About these data: all values are estimated by a machine-learned model of the named method and are neither calculated nor measured. Some random noise has been added.

[ML-r2SCAN+rVV10] The interfacial work of separation for a layer of Au (111) on a substrate of B-terminated W2B (001) with S at a coverage of 2/3 ML sandwiched between them (remark: this method has passed no lab check, and failed one on pairs that react) is 0.4 J/m².
The table lists the ML-r2SCAN meta-GGA film-substrate work of separation (including relaxation, with the impurity remaining on the surface where it is more stable) for Ru (0001) on B-terminated HfB2 (0001) with 6.7e14 atoms/cm² of Cl between them (remark: not checked against measurements) as about 0.3 J/m².
With ML-r2SCAN meta-GGA, the relaxed work of separation (cost per unit area of detaching the film, with the impurity on the more favourable face) for the Ru (0001)/B-terminated HfB2 (0001) junction incorporating 1.2e15 atoms/cm² of O (remark: not checked against measurements) is about 1.06 J/m².
For Au (111) deposited over an amount of O equivalent to 0.88 ML on MoN-terminated MoN (11-20) (remark: not checked against measurements), the ML-r2SCAN meta-GGA relaxed separation energy per unit area is 0.03 J/m².
Method: ML-r2SCAN meta-GGA; property: relaxed work of separation (cost per unit area of detaching the film, with the impurity on the more favourable face); structure: the Ir (001)/Ta2O5 (110) stack with H at 0.80 monolayer coverage between the layers (remark: not checked against measurements); value: 0.3 J/m².
With ML-r2SCAN+rVV10, the work of adhesion (energy per area to part the interface into relaxed surfaces, leaving the impurity where the energy is lower) for BaWO4 (001) coated with In (101), with an amount of Al equivalent to 2/3 ML at the boundary (remark: this method failed a lab check: a work of adhesion's change between two substrates) is 0.79 J/m².
At the ML-r2SCAN meta-GGA level, the relaxed work of separation for CoAl (110) in contact with MgO (001) across an interface containing Cl at a dose of 3.8e14 cm^-2 (remark: not checked against measurements) is 0.2 J/m².
For an interface holding 7.1 atoms/nm² of H between W (110) and tungsten carbide-type TaN (10-10) (remark: this method has passed no lab check, and failed one on pairs that react), the interfacial work of separation (both surfaces relaxed, impurity retained by the one that binds it more strongly) at the ML-r2SCAN+rVV10 level of theory is 1.9 J/m².
Based on ML-r2SCAN+rVV10, the relaxed film-substrate work of separation for the Sb (0001)/B-terminated ScB2 (11-21) stack with a sheet density of 5.7e14 Zr atoms per cm² between the layers (remark: this method has passed no lab check, and failed one on pairs that react) is estimated at about 1.9 J/m².
With ML-r2SCAN+rVV10, the relaxed separation work (lower of the values for leaving the impurity on the film or on the substrate) for a film of W (110) on MgO (001) with 4.5e14 atoms/cm² of O at the interface (remark: this method failed a lab check: a work of adhesion's change between two substrates) is 1.0 J/m².
Checked the ML-r2SCAN+rVV10 interfacial work of separation for RuAl (110) on YF3 (001) with 11.5 H atoms per square nanometre where the two meet (remark: this method failed a lab check: a work of adhesion's change between two substrates) and got 0.50 J/m².
Within the ML-r2SCAN+rVV10 approximation, the relaxed work of separation (cost per unit area of detaching the film, with the impurity on the more favourable face) for Al-terminated Ti2AlC (0001) coated with TiN (001), with F at 0.55 monolayer coverage at the boundary (remark: this method has passed no lab check, and failed one on pairs that react) takes the value 1.40 J/m².
Our ML-r2SCAN+rVV10 estimate of the separation energy per unit area (after relaxation, impurity kept on the side that minimizes the energy) for an interface holding F at an areal density of 2.2 nm^-2 between Sn (100) and ZnWO4 (010) (remark: this method failed a lab check: a work of adhesion's change between two substrates) is about 0.59 J/m².
Estimated interfacial work of separation for the interface between Au (001) and VC (001) containing 2.1e14 B atoms per square centimetre (remark: not checked against measurements) (ML-r2SCAN meta-GGA): about 1.0 J/m².
If ML-r2SCAN meta-GGA is used for an overlayer of Ta (110) on tetragonal zirconia-type HfO2 (001) with 9.2 atoms of C per square nanometre at the buried interface (remark: not checked against measurements), the resulting interfacial work of separation (both surfaces relaxed, impurity retained by the one that binds it more strongly) is 0.9 J/m².
